Learned estimates of DFT results for possibly hypothetical materials (not calculations).

formula; theory; remark; work of separation [J/m²]
orthorhombic BaSiN2(010) on top of fcc Cu(111), fit 3; ML-r2SCAN+rVV10; this method failed a lab check; 0.8